Fe3 Hg3 Ni3 S8 (No. 160) was studied in ML-DFT (r2SCAN), where its incompressibility equals 57 GPa. Sc4Al3Fe4O (P3m1) was studied in ML-DFT (PBEsol), where its incompressibility equals 126 GPa. Hg2 Li1 (No. 191) was studied in ML-DFT (r2SCAN), where its incompressibility equals 36.4 GPa. Ba3Cd4V7 (C2/m) was studied in ML-DFT (r2SCAN), where its incompressibility equals 38.0 GPa. Pt1 Sb2 Ti6 (No. 189) was studied in ML-DFT (r2SCAN), where its incompressibility equals 131 GPa. YCo2Si (Cmcm) was studied in ML-DFT (r2SCAN), where its incompressibility equals 121 GPa. Within ML-r2SCAN+rVV10, Bi2 Ge1 In1 (No. 62) is found to have an incompressibility of 36.9 GPa. Within ML-DFT (r2SCAN), Ir1 Lu1 Mg3 Pd2 Y3 (No. 63) is found to have an incompressibility of 73 GPa.